formula; space group; system; method; remark; result
orthorhombic chromium rhodium phosphide CrRhP; #62; -; ML-DFT (r2SCAN); -; ΔEf -0.67 eV atom⁻¹
tetragonal calcium zinc selenide CaZnSe2; #122; selenium interstitial, under the most favorable growth conditions for the defect; ML-r2SCAN with HSE06 band edges; further charges may be stable; ΔHf (EF = E_VBM + Eg/2) 0.80 eV
ScS (100) [Fm-3m]/LaN (100) [Fm-3m]; -; -; ML-r2SCAN+rVV10 with HSE06 band edges; this method failed a lab check; n-type Schottky barrier -0.65 eV
CoAl (110) on a TiO2 (110) (rutile type) substrate; -; -; ML-r2SCAN+rVV10; this method failed a lab check; ideal work of separation (W_sep) 1.44 J m⁻²
Ag (111) on a Si-terminated A15-structured V3Si (111) substrate; -; -; ML-r2SCAN+rVV10; this method failed a lab check; ideal work of separation (W_sep) 2.40 J m⁻²
monoclinic silicon dioxide; #15; interstitial fluorine atom; an ML model of the study of a defect (r2SCAN, against HSE06's band edges, with one trapped carrier's self-interaction removed); further charges may be stable; formation energy of the defect with the Fermi level at mid-gap, under growth conditions that favour it 1.44 eV
NiTeO4; P21/c; -; ML-r2SCAN+U and HSE06; -; optical dielectric constant 4.28
monolayer MoTe2 on Tl(0001); -; -; ML-r2SCAN+rVV10; -; unrelaxed separation energy per unit area 0.48 J m⁻²